# Neural-network predictions for possibly hypothetical materials (not calculations)

Pr4NS3H3 (C2), (100)-oriented surface, from the bulk band edges / ML-DFT-HSE06 (remark: 4f levels left out) / ionisation energy 5.24 eV
CaZrO3/Ca0.5Pb0.5SnO3 on CaZrO3(001) / an ML model of a dielectric-dependent hybrid with spin–orbit coupling (remark: this method failed a lab check) / electron barrier from CaZrO3 into Ca0.5Pb0.5SnO3 -1.68 eV
TiBr2 (P-3m1), at 300 K / ML-r²SCAN+U+rVV10 / lattice thermal conductivity without isotope scattering 5.7 W/mK
Ce2Y3Co5Si7 (Pc) / ML-DFT-r2SCAN / ΔE_f -0.74 eV/atom
a-GeS3 / ML-r²SCAN+D3 (remark: a learned potential made the glass) / formation energy per atom (ΔE_f) -0.19 eV/atom
a-As-S-Ge-Sb (25 at.% S, 11 at.% Ge and 7 at.% Sb, balance As) / ML-r²SCAN with HSE06's shift (remark: a learned potential made the glass; this method failed a lab check) / estimated Tauc gap energy E_T 0.96 eV
ZnTe (F-43m), Zn on Te's site, in the growth that favours it most / ML-r²SCAN+rVV10 with HSE06 band edges (remark: further charges may be stable) / formation energy ΔE_f with the Fermi level at the center of the bandgap 2.80 eV
KB3O3(OH)4 (C2/c) / ML-DFT-r2SCAN / electron effective mass 0.57 m₀